These calculated values have been blurred a little, so none is exact

{"compound": "4H-SiC", "system": "complex of S at the C position and a C-site vacancy", "method": "approximate HSE06", "remark": "S_C–v_C(+4) may not be converged", "(3+/4+) level relative to the valence band maximum [eV]": 0.52}
{"compound": "HfO2", "space_group": "Pca21", "system": "C on O's site next to a vacancy of O", "method": "approximate HSE06", "complex binding energy (positive if bound) for C_O^0 + V_O^2+ → (C_O–V_O)^2+ [eV]": 0.56}